# Neural-network predictions for materials that may not exist

| crystal | symmetry | functional | infrared intensity I_IR of the strongest IR-active phonon [km/mol] |
|---|---|---|---|
| Cs12SrPb2F18 | C2, #5 | ML-r2SCAN | 990 |
| Ge2MnZrO6 | C2/m, #12 | ML-r2SCAN+U and HSE06 | 1665 |
| TiP2S7 | Pcca, #54 | ML-r2SCAN+rVV10 and r2SCAN | 1280 |
| Na4MgSi2Se6 | C2 | ML-r2SCAN | 579 |